ML estimates.

We ran ML-r²SCAN on Os on amorphous ZrO2 with 2 O/nm² between them (remark: a learned potential made the glass) and found that its ideal work of separation with unrelaxed surfaces is 2.22 J m⁻². We ran ML-RPBE on the (111) Sn2O surface (space group #132) and found that its DFT-RPBE adsorption energy E_ads of H is -0.02 eV.